Rough figures, taken from calculations and perturbed at random.

The dopant energy at the interface relative to that in bulk GaAs obtained with approximate r2SCAN for Mg_Ga or Mg_In at the In0.25Ga0.75As/GaAs(001) interface (incorporated dose: 0.78x10^14 at/cm2) is about -0.23 eV.
The value we adopt for the approximate r2SCAN interface segregation energy E_seg with respect to bulk Ge of a substitutional Sb impurity (Ge or Si site) at the Ge-on-Si(001) interface (incorporated dose: 0.84x10^14 at/cm2) is about -0.1 eV.
The dopant energy at the interface relative to that in bulk In0.25Ga0.75N that approximate r2SCAN assigns to arsenic substituted for nitrogen at the interface of In0.25Ga0.75N grown on GaN(0001) (incorporated dose: 2.85x10^14 at/cm2) is about -0.2 eV.
The interface segregation energy E_seg with respect to bulk Ge that approximate r2SCAN assigns to a substitutional Bi impurity (Ge or Si site) at the Ge-on-Si(001) interface (incorporated dose: 0.84x10^14 at/cm2) is -0.11 eV.
Next is interstitial Br at the Si0.75Ge0.25/Si(110) interface (incorporated dose: 1.19x10^14 at/cm2) (remark: another sort of site lies lower; the alloy is an ordered stand-in), where approximate r2SCAN puts the interface segregation energy E_seg with respect to bulk Si at -0.1 eV.
The approximate r2SCAN result for the dopant energy at the interface relative to that in bulk In0.5Ga0.5P of Se_As or Se_P at the In0.5Ga0.5P/GaAs(001) interface (incorporated dose: 0.78x10^14 at/cm2) is about 0.01 eV.
[approximate r2SCAN] The interface segregation energy E_seg with respect to bulk Si for interstitial Na at the Ge/Si(110) interface (incorporated dose: 1.59x10^14 at/cm2) is about -0.38 eV.
The approximate r2SCAN result for the interface segregation energy E_seg with respect to bulk Ge of N_Ge at the GaAs/Ge(001) heterointerface (incorporated dose: 0.78x10^14 at/cm2) is -0.47 eV.
